Estimates, from a fitted model

# ML-estimated average atomic volume [Å³]; ML-estimated formation enthalpy [eV per atom]
Ca2GaIr2, 20.8 -0.57
FeB2H8C3O6, 9.35 -1.07
SrH6Cl2O11, 10.72 -0.90
GdZnGa, 20.8 -0.59
KTbSe2, 29.0 -2.00
YCr(BO3)2, 10.02 -2.98
B6H4O5AsW, 11.53 -1.18
LuMg2H2, 15.01 -0.34